a-In0.66Hf0.29Zn0.05O1.62 was studied in ML-r²SCAN+rVV10 (remark: a learned potential made the glass), where its mass density equals 7.62 g cm⁻³.
Within ML-DFT (PBEsol), Zr4PdN2 in No. 63 is found to have a modulus of elasticity in shear of 96 GPa.
the Si(111)/HfMo2 interface, with F segregated at the interface was studied in ML-DFT (r2SCAN), where its interface energy per unit area equals -0.83 J/m2.
Ti3Cu on Al2O3 was studied in ML-DFT (r2SCAN) (remark: a learned potential made the glass; this method failed a lab check), where its effective workfunction Φ_eff equals 3.76 eV.
Within ML-r²SCAN+rVV10 with HSE06 band edges, aluminum on the tin site in kesterite Ag2ZnSnTe4 (remark: further charges may be stable) is found to have an acceptor ionization energy (0/−) of 0.03 eV.
CdGeWO6 in No. 102 was studied in ML-DFT (r2SCAN), where its r2SCAN-calculated ε_inf equals 5.19.
the AlAs(110)/PdSi interface was studied in ML-DFT (r2SCAN), where its interface energy per unit area equals 0.86 J/m2.
the α-Ga2O3(0001)/Y3Ge5 interface was studied in ML-r²SCAN with HSE06 band edges (remark: this method failed a lab check), where its n-type Schottky barrier height equals 0.25 eV.
I-42d CuAlS2(101) on Pnma SrHfO3(001) was studied in ML-r²SCAN+rVV10 with HSE06 band edges, where its valence band step from SrHfO3 to CuAlS2 equals 2.71 eV.
Within ML-r²SCAN+rVV10, a stack of two LuI3 monolayers (remark: this method failed a lab check) is found to have a separation work of 0.185 J/m2.
the junction between PbGeO3 and CaSnxTi1−xO3 (x = 0.25), (001) orientation, at the in-plane lattice constant of LaAlO3 was studied in an ML model of a dielectric-dependent hybrid + spin-orbit coupling (remark: this method failed a lab check), where its conduction band step from PbGeO3 to CaSn0.25Ti0.75O3 equals 2.31 eV.
Within ML-r²SCAN on a learned potential's paths, Te migration by the vacancy mechanism in V5Te16Mo5 in P-1 (charge: -2, path: the easiest) is found to have a diffusion energy barrier of 1.25 eV.
A (101)-oriented surface of Cs3PaS8 in No. 121 was studied in ML-r²SCAN+rVV10, where its surface formation energy equals 0.27 J/m2.
Within ML-HSE06 + spin-orbit coupling, the junction between ZnxCd1−xSe (x = 0.0625) and AlSb, (001) orientation, at the in-plane lattice constant of ZnTe (remark: this method failed a lab check) is found to have a valence band step from AlSb to Zn0.0625Cd0.9375Se of -1.20 eV.
C14H11Cl3Br4O2 in No. 2 was studied in ML-r²SCAN+rVV10, where its hole effective mass equals 8.0 m_e.
PaO(BO3) in P-1 was studied in ML-hybrid DFT (HSE06), where its ε_∞ equals 3.65.
Within ML-r²SCAN+rVV10, amorphous Si70B16Zr14 oxynitride with 30% N (remark: a learned potential made the glass) is found to have a ΔE_form of -2.34 eV per atom.
Within ML-r²SCAN with HSE06 band edges, the Si(001)/RuZn3 interface (remark: this method failed a lab check) is found to have an n-type Schottky barrier height of 0.48 eV.
Within ML-r²SCAN with HSE06 band edges, Se on S's site in BaPd2S4 in P21/m (in the growth that favours it most) (remark: further charges may be stable) is found to have a formation energy (E_F = E_g/2) of 0.06 eV.
Li14MgZn4Cl6O9 in No. 186 was studied in ML-DFT (r2SCAN), where its ε_s equals 6.8.
Within ML-DFT (r2SCAN), YScB12 in No. 123 is found to have a compression modulus of 179 GPa.
A (211)-oriented surface of CeAl2 in No. 227 was studied in ML-DFT (r2SCAN), where its surface formation energy equals 1.29 J/m2.
A native sulfur interstitial in Y2(SO4)3 in No. 167 was studied in ML-hybrid DFT (HSE06) (remark: further charges may be stable), where its acceptor ionization energy (0/−) equals 4.81 eV.
Within ML-r²SCAN with HSE06 band edges, Sr5Ge3 on Ge(001) (remark: this method failed a lab check) is found to have an n-type Schottky barrier height of 0.50 eV.